Estimates for ideal, clean interfaces

ML-estimated r2SCAN+rVV10 predicts that As2Te3(201)/SrCN2(01-12) has a work of separation of 0.3 J/m².
ML-estimated r2SCAN+rVV10 predicts that ThGe(100)/AuSn(10-11) has a work of separation of 1.9 J/m².
ML-estimated r2SCAN+rVV10 predicts that BaSiO3(001)/PtF4(010) has a work of separation of 0.7 J/m².
ML-estimated r2SCAN+rVV10 predicts that P41212 Ti5Si4(100) on P6/mmm MgB2(10-10) has a work of separation of 4.4 J/m².
ML-estimated r2SCAN+rVV10 predicts that SrCaSi(001)/NaBr(100) has a work of separation of 0.5 J/m².
ML-estimated r2SCAN+rVV10 predicts that ZrMo2(110)/CoGe2(201) has a work of separation of 3.9 J/m².
ML-estimated r2SCAN+rVV10 predicts that P63/mmc Ho(10-10) on R-3m Ca2PI(0001) (remark: this method failed a lab check: work of separation) has a work of separation of 0.5 J/m².
ML-estimated r2SCAN+rVV10 predicts that LaMg3(110)/ZnGa2Se4(100) (remark: this method failed a lab check: work of separation) has a work of separation of 1.4 J/m².
ML-estimated r2SCAN+rVV10 predicts that CaZn2As2(0001)/YScO3(110) has a work of separation of 1 J/m².
ML-estimated r2SCAN+rVV10 gives Pt2Si(101)/Pt2Ge3(100) a work of separation of 2.6 J/m².
ML-estimated r2SCAN+rVV10 predicts that body-centered cubic W(111)/Bi2In4S9(001) (remark: this method failed a lab check: work of separation) has a work of separation of 2.7 J/m².
ML-estimated r2SCAN+rVV10 predicts that Fd-3m ZrMo2(110) on F-43m CdSe(110) (remark: this method failed a lab check: work of separation) has a work of separation of 2.3 J/m².
ML-estimated r2SCAN+rVV10 predicts that NiWO4(120)/BaPdS2(010) has a work of separation of 0.9 J/m².
ML-estimated r2SCAN+rVV10 predicts that I4/mmm In(001) on Pnma SrRuO3(010) has a work of separation of 1.7 J/m².
ML-estimated r2SCAN+rVV10 gives Cu(001)/rutile-type ZnF2(110) (remark: this method failed a lab check: a work of adhesion's change between two substrates) a work of separation of 0.7 J/m².
ML-estimated r2SCAN+rVV10 predicts that ZrSi(001)/MgCl2(0001) (remark: this method failed a lab check: work of separation) has a work of separation of 0.3 J/m².
ML-estimated r2SCAN+rVV10 gives Ni(001)/Si3N4(0001) (β-silicon nitride type) (remark: this method failed its lab check) a work of separation of 2.8 J/m².
ML-estimated r2SCAN+rVV10 predicts that Nb5B6(010)/PtGe2(101) has a work of separation of 3.9 J/m².
ML-estimated r2SCAN+rVV10 predicts that TbAs(100)/Nb2B3(010) has a work of separation of 2.4 J/m².
ML-estimated r2SCAN+rVV10 gives Fm-3m PbS(111) on Pnma K2SO4(001) a work of separation of 0.4 J/m².
ML-estimated r2SCAN+rVV10 predicts that TaNi3(100)/Cd(0001) has a work of separation of 2.5 J/m².
ML-estimated r2SCAN+rVV10 predicts that Al(110)/V(110) has a work of separation of 3.7 J/m².
ML-estimated r2SCAN+rVV10 predicts that Pm-3m TmAu(111) on P42/nmc Nb4O5(201) has a work of separation of 2.2 J/m².
ML-estimated r2SCAN+rVV10 predicts that Pna21 BiInO3(100) on F-43m AlAs(110) has a work of separation of 1.9 J/m².
ML-estimated r2SCAN+rVV10 predicts that Ga(010)/rock salt-type NbC(001) (remark: this method has passed no lab check, and failed one on pairs that react) has a work of separation of 1.6 J/m².
ML-estimated r2SCAN+rVV10 predicts that Mo(110)/olivine-type BeAl2O4(100) (remark: this method failed a lab check: a work of adhesion's change between two substrates) has a work of separation of 1.9 J/m².
ML-estimated r2SCAN+rVV10 predicts that cubic CdSe(110)/ThSe2(101) has a work of separation of 0.6 J/m².
ML-estimated r2SCAN+rVV10 gives ErAs(100)/cubic GaN(100) (remark: this method failed a lab check: work of separation) a work of separation of 2.4 J/m².
ML-estimated r2SCAN+rVV10 predicts that PdHg(111)/Cr3Si(100) has a work of separation of 3.2 J/m².
ML-estimated r2SCAN+rVV10 gives Ba3SnO(100)/SrAgP(10-10) (remark: this method failed a lab check: work of separation) a work of separation of 1 J/m².
ML-estimated r2SCAN+rVV10 predicts that BeSe(110)/AgGaTe2(101) has a work of separation of 0.3 J/m².
ML-estimated r2SCAN+rVV10 gives Re(0001)/BN(110) (zinc blende type) (remark: this method failed its lab check) a work of separation of 2.4 J/m².